Neural-network predictions for known or invented materials (not first-principles results).

We ran ML-DFT-r2SCAN on the (0001) face of Na3LaAs2 (P-3m1, trigonal) and found that its E_vac − E_VBM is 2.56 eV. We ran ML-r2SCAN+rVV10 on the (0001) face of MgAl3GeN5 (R3m, rhombohedral) and found that its E_vac − E_VBM is 4.49 eV. We ran ML-r2SCAN+rVV10 on the (001) face of GaSbS4 (P2/m, monoclinic) and found that its E_vac − E_VBM is 6.57 eV. We ran ML-DFT-r2SCAN on the (111) face of GaPtSbO6 (P-421m, tetragonal) and found that its E_vac − E_VBM is 6.78 eV. When the (0001) face of K3LuNb2O8 (P-3m1, trigonal) is calculated with ML-DFT-r2SCAN, the E_vac − E_VBM is 6.51 eV. We ran ML-DFT-r2SCAN on the (001) face of silicon diselenide (P21/c, monoclinic) and found that its E_vac − E_VBM is 6.20 eV. We ran ML-r2SCAN+rVV10 on the (001) surface of MgCdHfS4 (P4122) and found that its E_vac − E_VBM is 6.23 eV. We ran ML-DFT-r2SCAN on the (120) surface of RbBi3O4Br2 (Amm2) and found that its E_vac − E_VBM is 5.68 eV. We ran ML-r2SCAN+rVV10 on the (1-10) face of Cs2HgSnSe4 (P-1, triclinic) and found that its E_vac − E_VBM is 4.69 eV. We ran ML-DFT-r2SCAN on the (01-15) face of La2Th2SeO10 (R-3m, rhombohedral) and found that its E_vac − E_VBM is 6.03 eV. We ran ML-r2SCAN+rVV10 on the (110) face of ordered Cs2Te0.5S2.5 (I4, tetragonal) and found that its E_vac − E_VBM is 3.63 eV. We ran ML-r2SCAN+rVV10 on the (102) face of Mg4OsSeS4Cl6 (C2/c, monoclinic) and found that its E_vac − E_VBM is 5.72 eV. When the (111) face of CaSb2O4 (Pbcm, orthorhombic) is calculated with ML-DFT-r2SCAN, the E_vac − E_VBM is 5.40 eV. We ran ML-r2SCAN+rVV10 on the (01-15) face of Ba12In2Se12S3 (R-3m, rhombohedral) and found that its E_vac − E_VBM is 4.31 eV. We ran ML-DFT-r2SCAN on the (0001) face of neodymium oxyselenide (P-3m1, trigonal) (remark: 4f levels left out) and found that its E_vac − E_VBM is 4.67 eV. We ran ML-r2SCAN+U on the (103) face of Mo2O4(V2O7) (Pnma, orthorhombic) and found that its E_vac − E_VBM is 8.43 eV. We ran ML-DFT-r2SCAN on the (100) surface of MgCdBr4 (I41cd) and found that its E_vac − E_VBM is 7.20 eV. When the (20-1) face of Sr4BiScO8 (Cc, monoclinic) is calculated with ML-DFT-r2SCAN, the E_vac − E_VBM is 4.31 eV. When the (102) face of Nb4Sn3O13 (Pmm2, orthorhombic) is calculated with ML-DFT-r2SCAN, the E_vac − E_VBM is 5.99 eV. We ran ML-r2SCAN+rVV10 on the (111) surface of Ca3P2 (Ia-3) and found that its E_vac − E_VBM is 3.50 eV. When the (010) surface of Sr3BaB8O16 (Pba2) is calculated with ML-DFT-r2SCAN, the E_vac − E_VBM is 6.02 eV. When the (10-10) face of CsAlPH (P63mc, hexagonal) is calculated with ML-DFT-r2SCAN, the E_vac − E_VBM is 3.18 eV. We ran ML-DFT-r2SCAN on the (312) surface of Sr2YSnN3 (I-42m) and found that its E_vac − E_VBM is 2.81 eV. When the (10-1) surface of TiHg7O16 (Immm) is calculated with ML-DFT-r2SCAN, the E_vac − E_VBM is 5.99 eV. When the (201) surface of SbAs3P6 (P21/m) is calculated with ML-r2SCAN+rVV10, the E_vac − E_VBM is 4.97 eV. When the (0001) face of RbErO2 (P63/mmc, hexagonal) is calculated with ML-DFT-r2SCAN (remark: 4f levels left out), the E_vac − E_VBM is 1.70 eV. When the (31-1) face of Li7AlNb2O10 (P1, triclinic) is calculated with ML-DFT-r2SCAN, the E_vac − E_VBM is 5.94 eV. When the (100) face of CdZr(AsO4)2 (I-4m2, tetragonal) is calculated with ML-DFT-r2SCAN, the E_vac − E_VBM is 7.92 eV. We ran ML-DFT-r2SCAN on the (100) surface of HfSc4Ga8C10 (P-1) and found that its E_vac − E_VBM is 4.21 eV. When the (021) face of AgCrHfS4 (Cmm2, orthorhombic) is calculated with ML-DFT-r2SCAN, the E_vac − E_VBM is 5.66 eV. When the (011) surface of Ti3GeO7 (P21/m) is calculated with ML-DFT-r2SCAN, the E_vac − E_VBM is 6.44 eV. We ran ML-r2SCAN+U+rVV10 on the (01-1) face of Cu7Hf6O19 (P-1, triclinic) and found that its E_vac − E_VBM is 6.28 eV.